All values below are estimates from a machine-learned model of what the named method would give, not calculations or measurements. Some random noise has been added.

For the relaxed separation energy per unit area for a layer of Tl(0001) on a substrate of TiC(001) (rock salt structure) with 13.4 atoms of Cl per square nanometre sandwiched between them (remark: this method has passed no lab check, and failed one on pairs that react), the surrogate r2SCAN+rVV10 value is 0.5 J/m2.
Using surrogate r2SCAN, we find that the relaxed work of separation (cost per unit area of detaching the film, with the impurity on the more favourable face) for a layer of Na(110) on a substrate of baddeleyite-type ZrO2(111) with 0.62 ML of Mg sandwiched between them (remark: not checked against measurements) is about 0.5 J/m2.
In the case of the Na(110)/fluorite-type SrF2(111) boundary decorated with S at 8.3 atoms per nm² (remark: not checked against measurements), the relaxed separation energy per unit area from surrogate r2SCAN is 0.3 J/m².
The interfacial work of separation for Rh(111) on K2NiF4-type Sr2TiO4(001) with 11.3 atoms of B per square nanometre trapped beneath the film (remark: this method failed a lab check: a work of adhesion's change between two substrates), according to surrogate r2SCAN+rVV10, is 3.0 J/m2.
For the Pt3Sn(111)/MgF2(101) (rutile structure) interface after the addition of N at 2.0 atoms per nm² (remark: this method failed a lab check: a work of adhesion's change between two substrates), we find the surrogate r2SCAN+rVV10 relaxed work of separation (cost per unit area of detaching the film, with the impurity on the more favourable face) to be 0.66 J/m2.
Result for TiN(001) on V2C(110) (ζ-Fe2N structure) with an amount of H equivalent to 0.25 ML where the two meet (remark: not checked against measurements), surrogate r2SCAN level, separation energy per unit area (after relaxation, impurity kept on the side that minimizes the energy): 1.45 J/m².
For the La(111)/Ti-ended aluminium diboride-type TiB2(0001) stack with a sheet density of 7.4e14 H atoms per cm² between the layers (remark: this method has passed no lab check, and failed one on pairs that react), we find the surrogate r2SCAN+rVV10 relaxed work of separation to be about 2.2 J/m².
According to surrogate r2SCAN+rVV10, the relaxed separation energy per unit area for TiAl(101) bonded to orthorhombic perovskite-type CaZrO3(001) with 1.3e15 N atoms per square centimetre in between (remark: this method failed a lab check: a work of adhesion's change between two substrates) equals about 1.8 J/m².
In surrogate r2SCAN, the relaxed separation energy per unit area associated with a layer of Au(001) on a substrate of MoB2(10-14) (rhombohedral MoB2 structure) with O impurities at 5.7e14 cm⁻² sandwiched between them (remark: not checked against measurements) is 0.5 J/m2.
Going by surrogate r2SCAN+rVV10, the relaxed work of separation (cost per unit area of detaching the film, with the impurity on the more favourable face) for the La(111)/fluorite-type CaF2(110) junction incorporating O at 10.4 atoms per nm² (remark: this method failed a lab check: a work of adhesion's change between two substrates) should be 1.0 J/m².
The work of separation for Cu(001) in contact with shcherbinaite-type V2O5(001) across an interface containing Cr at a dose of 1.4e15 cm^-2 (remark: this method failed a lab check: a work of adhesion's change between two substrates), according to surrogate r2SCAN+rVV10, is 2.7 J/m2.
According to surrogate r2SCAN+rVV10, the separation energy per unit area (after relaxation, impurity kept on the side that minimizes the energy) for the Nb(110)/FeB-type HfSi(210) stack with 0.29 ML of N between the layers (remark: this method has passed no lab check, and failed one on pairs that react) equals 3.5 J/m2.
What does surrogate r2SCAN+rVV10 give for the work of separation (relaxed separated slabs minus the joined interface, per unit area, with the impurity on its preferred side) of Cd(0001) bonded to zinc blende-type SiC(110) with 1.3e15 atoms/cm² of S in between (remark: this method failed its lab check)? about 1.4 J/m².
